Estimated by a model fitted to DFT

orthorhombic V3B4(110)/hexagonal Be(10-11) interface by ML-predicted r2SCAN+rVV10 -> ideal work of separation 3.69 J/m2
R-3m Ti8C5(01-12) on Fm-3m TaN(100) by ML-predicted r2SCAN+rVV10 -> ideal work of separation 4.71 J/m2
cubic BaF2(110)/spinel ZnRh2O4(110) interface by ML-predicted r2SCAN+rVV10 -> ideal work of separation 1.38 J/m2
tetragonal MnPd(001)/orthorhombic Sr3Sn2O7(100) interface by ML-predicted r2SCAN+rVV10 (remark: this method failed a lab check: work of separation) -> ideal work of separation 1.33 J/m2
cubic NaBr(100)/tetragonal ZrO2(100) interface by ML-predicted r2SCAN+rVV10 -> ideal work of separation 0.6 J/m2
cubic Li2AgSb(100)/orthorhombic Rb2S5(001) interface by ML-predicted r2SCAN+rVV10 -> ideal work of separation 0.83 J/m2
Cmcm TiSi2(021) on I41md NbAs(103) by ML-predicted r2SCAN+rVV10 -> ideal work of separation 2.91 J/m2
β-Mg2V2O7(010)/monoclinic As2Se3(010) interface by ML-predicted r2SCAN+rVV10 -> ideal work of separation 0.27 J/m2